Machine-learning estimates, not calculations

{"compound": "monoclinic HfO2", "space_group": "P21/c", "system": "nearest-neighbour pair of the N-on-O substitution and Be occupying one Hf site", "method": "surrogate HSE06", "binding energy when E_F lies at the conduction band's bottom [eV]": -0.58}
{"compound": "α-quartz SiO2", "space_group": "P3221", "system": "interstitial H next to interstitial vanadium (V, which isn't a vacancy)", "method": "ML-predicted HSE", "binding energy (positive if they attract) (H_i(-1) + vanadium_i(+1) → H_i–vanadium_i(0)) [eV]": 2.47}
{"compound": "zinc-blende GaAs", "space_group": "F-43m", "system": "Ag_Ga-Mn_i pair", "method": "estimated HSE06", "stabilization energy of the pair in Ag_Ga(-1) + Mn_i(+2) → Ag_Ga–Mn_i(+1) [eV]": 1.17}
{"compound": "zinc-blende InP", "system": "Ga_P-Li_i pair", "method": "ML-HSE06", "binding energy (Fermi level at the conduction band's bottom) [eV]": 0.81}
{"compound": "monoclinic ZrO2", "system": "extra, interstitial nickel atom beside a strontium atom occupying a zirconium site", "method": "estimated HSE06", "stabilization energy of the pair in Sr_Zr(0) + Ni_i(+2) → Sr_Zr–Ni_i(+2) [eV]": 0.61}
{"compound": "hafnon (HfSiO4)", "system": "one W atom in place of a host Si atom directly beside one Sr atom in place of a host Hf atom", "method": "ML-predicted HSE06", "binding energy evaluated at the valence band's top [eV]": -0.32}
{"compound": "hexagonal La2O3", "space_group": "P-3m1", "system": "Ca on La's site next to interstitial Na", "method": "surrogate HSE06", "pair binding energy for a Fermi level at mid-gap [eV]": 0.42}
{"compound": "Si2N2O", "space_group": "Cmc21", "system": "P on O's site next to Te on N's site", "method": "ML-estimated HSE06", "binding energy of the pair in charge state 0 [eV]": 1.03}
{"compound": "wurtzite ZnO", "system": "nearest-neighbor pair of an extra, interstitial Li atom and substitutional Re on the Zn sublattice", "method": "ML-predicted HSE06", "binding energy for Re_Zn(+2) + Li_i(+1) → Re_Zn–Li_i(+3) [eV]": -0.98}
{"compound": "zinc-blende GaP", "system": "N occupying one P site paired with Cl occupying one P site at nearest-neighbour distance", "method": "ML-estimated HSE06", "energy gain upon Cl_P(0) + N_P(0) → Cl_P–N_P(0) [eV]": 0.36}
{"compound": "cubic In2O3", "system": "Cd_In-V_In complex", "method": "ML-estimated HSE06", "energy released by the reaction Cd_In(0) + v_In(+1) → Cd_In–v_In(+1) [eV]": 1.46}
{"compound": "4H-SiC", "system": "one K atom in an interstitial position next to Be at an interstitial site", "method": "ML-predicted HSE06", "binding energy (Fermi level at mid-gap) [eV]": -0.36}
{"compound": "rutile TiO2", "system": "complex of La occupying one Ti site and a single Co interstitial at nearest-neighbour separation", "method": "estimated HSE06", "binding energy (attraction positive) for La_Ti(0) + Co_i(+3) → La_Ti–Co_i(+3) [eV]": 0.25}
{"compound": "bulk 2H-WS2", "system": "Se on S's site next to interstitial Cl", "method": "ML-HSE06", "energy gain upon Se_S(0) + Cl_i(+1) → Se_S–Cl_i(+1) [eV]": 0.08}
{"compound": "germanium", "system": "nearest-neighbor pair of a Cl atom at an interstitial site and Ga at a Ge site", "method": "ML-predicted HSE06", "binding energy of the neutral pair [eV]": 1.32}
{"compound": "rhombohedral LaAlO3", "space_group": "R-3c", "system": "nearest-neighbor pair of strontium on the lanthanum site and gallium in place of one aluminum atom", "method": "ML-estimated HSE06", "binding energy of the pair in charge state +1 [eV]": 0.17}